Predictions of a model fitted to DFT for materials that may not exist (not simulated directly)

With ML-HSE06 with spin–orbit coupling, we obtain for the ZnSe/In0.3125Ga0.6875As0.9375P0.0625 interface on Si0.625Ge0.375(001) an estimated bandgap of In0.3125Ga0.6875As0.9375P0.0625 of 0.9 eV.
Calculations on Mg6Rh2Au in P-3m1 with ML-r2SCAN yield an E_form (SOC) of -0.4 eV per atom.
Calculations on Ni4Ag2S2OF3 in P-6m2 with ML-r2SCAN yield an Im ε_inter at ħω = 1.5 eV of 7.
Calculations on Mg7SnMo2N10 in P2/c with ML-r2SCAN shifted to the HSE06 gap yield a lowest photon energy with direct absorption coefficient α_dir ≥ 10 μm⁻¹ of 3.0 eV.